Within ML-r2SCAN, ZrTaMnMoIr4 (P6/mmm) is found to have a bulk modulus B0 of 258 GPa.
ZnGa2Ni6B3Ir3 (Amm2) was studied in ML-r2SCAN, where its unscreened plasma frequency equals 3.14 eV.
crystalline TiYC2 on amorphous HfSiO4 was studied in ML-r2SCAN (remark: a learned potential made the glass), where its unrelaxed work of separation equals 2.76 J/m^2.
Ti5Fe4Tl2 (Cmmm) was studied in ML-r2SCAN, where its estimated band gap Eg equals 0.00 eV.
Dilute-limit Rh incorporation in Sn (I41/amd) was studied in ML-r2SCAN, where its solution energy E_sol (elemental solute reference) equals -0.41 eV.
Cs2LiUHg11Cl28 (P4/nmm) was studied in ML-r²SCAN+rVV10, where its E_f equals -1.18 eV per atom.
The (0 1 0) surface plane of FeSb3O6 (Cmc21) was studied in an ML model of the study of adsorption in HSE06+D4 (starting from r²SCAN's structures), where its energy of adsorption of CO from the D4-corrected HSE06 hybrid functional equals -0.21 eV.
amorphous Ca75Zr14La8Mo3 was studied in ML-r2SCAN (remark: a learned potential made the glass), where its mass density ρm equals 2.36 g cm⁻³.
Li11Ta3GePbO16 (C2) was studied in ML-r2SCAN, where its optical permittivity ε_opt equals 3.99.
Within ML-r²SCAN with HSE06 band edges, the GaN(10-10)/NbPtSi interface (remark: this method failed a lab check) is found to have an electron barrier height of 0.89 eV.
Within ML-r²SCAN+rVV10, the (1 0 0) surface plane of Sn3AuO (Pnma) is found to have a WF of 4.26 eV.
The (0 0 1) surface plane of Cr3Mn3P2 (C2) was studied in ML-r2SCAN, where its WF equals 3.99 eV.
NdYBi6Se6S6 (P21/m) was studied in ML-r²SCAN and r²SCAN+rVV10, where its optical permittivity ε_opt equals 11.6.
Dilute-limit Zr incorporation in Ag was studied in ML-r2SCAN, where its solution energy E_sol (elemental solute reference) equals 0.39 eV.
The Y–In antisite pair in YRhIn (Pnma) (charge: 0) was studied in ML-r2SCAN, where its E_f (close antisite pair) equals 1.32 eV.
the LaGaO3/PbSnO3 heterojunction, coherently strained to (001)-oriented SrTiO3 was studied in an ML model of a dielectric-dependent hybrid + spin-orbit coupling (remark: this method failed a lab check), where its valence-band edge of LaGaO3 above that of PbSnO3 equals -0.66 eV.